These calculated values have been blurred a little, so none is exact

approximate HSE06 predicts that a pair made of Ge on the Al site and Zr on the Al site in sapphire (Al2O3) has an E_b (positive = bound) for (Ge_Al-Zr_Al) (q = 0) formed from Ge_Al (q = -1) + Zr_Al (q = +1) of 1.36 eV.